# Estimates from a network trained on simulations

compound & symmetry & method & bulk modulus [GPa] \\
\hline
TiRhGaFe₂Zn₇Mg₁₁Si₇O₄₀ & #160 & ML-r²SCAN+U & 179 \\
YKSe₂ & #12 & ML-DFT-r2SCAN & 38.7 \\
Mg2Ag5In & Pbam & ML-DFT-r2SCAN & 83 \\
CdLi₂GeO₄ & #7 & ML-DFT-r2SCAN & 83 \\
GaMg₇ & #59 & ML-DFT-r2SCAN & 41.9 \\
GaAl₃As₂P₂ & #61 & ML-r²SCAN+rVV10 & 83 \\
Mn₇S₈ & #12 & ML-DFT-PBEsol & 86 \\
Cu₂In₇ScMg₆₃ & #12 & ML-DFT-r2SCAN & 41.8 \\